At the ML-r²SCAN level, AgRu2Ta2Sb [I-42d, No. 122] shows a mh of 0.68 mₑ.
According to ML-r2SCAN with HSE06 band edges, an IrSi contact on α-Ga2O3(0001) (remark: this method failed a lab check) has a φBn of 0.73 eV.
At the ML-r²SCAN level, Y2KTe3 [P6_3/mmc, No. 194] shows a predicted E_gap of 0.00 eV.
According to ML-r2SCAN+U+rVV10, CrCs3F6 [R-3c, No. 167] has a predicted E_gap of 4.20 eV.
According to ML-DD-RSH-CAM, N on the O site in Ba2CaB2O6 [C2/m, No. 12] (remark: further charges may be stable) has a (0/−) acceptor level above the valence band of 4.39 eV.
According to ML-r2SCAN with hybrid band edges, a Sm0.8Y0.2O1.5 gate dielectric on 1L MoSe2 (remark: a learned potential made the glass; this method failed a lab check; 4f levels left out) has an electron injection barrier of 2.90 eV.
At the ML-r²SCAN level, a Zr5Te4 contact on InGaP2(110) shows an interfacial energy per unit area (γ_int) of 0.18 J/m2.
At the ML-r²SCAN level, HfAg2SiO5 [P-1, No. 2] shows a mh of 4.3 mₑ.
At the ML-r²SCAN level, a-In0.42Zn0.29Ga0.24Zr0.05O1.38 (remark: a learned potential made the glass) shows an ε(0) of 14.8.
At the ML-HSE06+D3 level, CdMg4Se5 [I-4m2, No. 119] shows a formation energy from the elements of -1.26 eV/atom.
At the ML-r2SCAN+rVV10 level, a (22-1)-oriented surface of BiPrBr [P2_1/c, No. 14] shows a work function of 3.61 eV.
According to ML-r²SCAN, NaAsF6 [P-31c, No. 163] has a formation energy from the elements of -2.59 eV/atom.